compound & theory & valence offset (film less substrate) [eV] \\
\hline
rhombohedral Y$_{6}$WO$_{12}$(11-20) covered by phase III KNO$_{3}$(11-20) & ML-r2SCAN+rVV10 with HSE06 band edges & -1.72 \\
chalcopyrite CaGeN$_{2}$(001) covered by columbite CaNb$_{2}$O$_{6}$(010) & ML-r2SCAN+rVV10 with HSE06 band edges & -2.23 \\